# Predictions of a model fitted to DFT for real and hypothetical materials

Within ML-r²SCAN, a neutral missing O atom in Ba3Ti3O6(GaO3)2 (P-62m) (O-rich limit) is found to have a formation energy of 4.09 eV. A neutral missing Sr atom in BaSrPt (R3m) (Sr-rich limit) was studied in ML-r²SCAN, where its formation energy equals 2.11 eV. Within ML-r²SCAN, a neutral missing N atom in In2MoN2 (P6_3/mmc) (N-rich limit) is found to have a formation energy of 1.37 eV. A neutral O vacancy in K2ZrTeO6 (R3) (O-rich) was studied in ML-HSE06, where its formation energy equals 2.79 eV. A neutral missing Cr atom in CrFe2CuAl4 (R-3m) (Cr-rich limit) was studied in ML-r²SCAN, where its formation energy equals 0.42 eV. Within ML-r²SCAN, a neutral missing Ba atom in Ba3Ag9Al2 (Immm) (Ba-rich limit) is found to have a formation energy of 2.35 eV. Within ML-r2SCAN+rVV10, a neutral missing Zr atom in HfZrGaBTe2 (P4/nmm) (Zr-rich limit) is found to have a formation energy of 5.22 eV. A neutral Ag vacancy in YAgCdP2 (P3m1) (Ag-rich) was studied in ML-r²SCAN, where its formation energy equals 0.33 eV.